These calculated values have been blurred a little, so none is exact

Formula & Symmetry & System & Theory & Remark & Result \\
\hline
monoclinic HfO2 & - & interstitial Cu atom neighboring Si substituting for Hf & approximate HSE06 & - & transition level above valence band (+2/+1) 2.2 eV \\
2H-AlN & - & O substituting for N neighboring Ge substituting for Al & approximate HSE06 & - & transition level above valence band (0/-2) 5.21 eV \\
BN & F-43m & vacancy of N next to interstitial H & approximate HSE06 & the atom fills the vacancy; v_N–H_i can rearrange into a lower defect & transition level above valence band (+2/+1) 3.15 eV \\
wurtzite ZnO & P63mc & Ga on Zn's site next to a vacancy of O & approximate HSE06 & - & transition level above valence band (+3/+1) 1.58 eV \\
HfSiO4 & I41/amd & P substituting for Si neighboring N substituting for O & approximate HSE06 & N_O–P_Si(-4) has rearranged away from the named sites; some electrons of N_O–P_Si(-4) may be the host's own & transition level above valence band (-2/-4) 6.84 eV \\
C & Fd-3m & Sn–vacancy pair & approximate HSE06 & - & transition level above valence band (+1/0) 0.61 eV \\
2H-MoS2 & - & S-site vacancy neighboring Nb substituting for Mo & approximate HSE06 & - & transition level above valence band (-1/-2) 0.89 eV \\
cubic BAs & F-43m & As-site vacancy neighboring Si substituting for As & approximate HSE06 & Si_As–v_As(-1) can rearrange into a lower defect; Si_As–v_As(-2) can rearrange into a lower defect & transition level above valence band (-1/-2) 1.81 eV \\
diamond-cubic Ge & - & interstitial H atom & approximate HSE06 & - & transition level above valence band (+1/-1) 0.34 eV \\
zinc-blende GaAs & F-43m & Te on As's site next to a vacancy of As & approximate HSE06 & the host may rearrange around Te_As–v_As(0); Te_As–v_As can rearrange into a lower defect & transition level above valence band (+2/0) 0.8 eV \\
ZrSiO4 & I41/amd & Y substituting for Zr neighboring Al substituting for Si & approximate HSE06 & - & transition level above valence band (-1/-2) 0.97 eV \\
c-Si & - & In on a lattice site neighboring Ge on a lattice site & approximate HSE06 & Ge_Si–In_Si(0) may not be converged & transition level above valence band (0/-1) 0.05 eV \\
ordered Hf0.5Zr0.5O2 & Pc & Si substituting for Hf neighboring Ga substituting for Hf, ordered alloy & approximate HSE06 & some electrons of Ga_Hf–Si_Hf(-3) may be the host's own & transition level above valence band (-1/-3) 5.35 eV \\
alpha-quartz SiO2 & P3221 & Ge on Si's site next to N on O's site & approximate HSE06 & - & transition level above valence band (+1/0) 0.99 eV \\
α-Al2O3 & R-3c & C on Al's site next to interstitial O & approximate HSE06 & the host may rearrange around C_Al–O_i(+3) & transition level above valence band (+3/+2) 0.1 eV \\
monoclinic ZrO2 & - & Ti substituting for Zr neighboring Si substituting for Zr & approximate HSE06 & - & transition level above valence band (+1/0) 0.86 eV \\
hexagonal La2O3 & - & La-site vacancy neighboring Zr substituting for La & approximate HSE06 & the host may rearrange around Zr_La–v_La(+1); the host may rearrange around Zr_La–v_La(0) & transition level above valence band (+1/0) 1.11 eV \\
wurtzite GaN & P63mc & interstitial Be atom neighboring Fe substituting for Ga & approximate HSE06 & - & transition level above valence band (+2/+1) 1.91 eV \\
2H-WSe2 & - & Cl substituting for Se neighboring Cl substituting for Se & approximate HSE06 & Cl_Se–Cl_Se(+2) has its parts in two layers & transition level above valence band (+2/0) 1.03 eV \\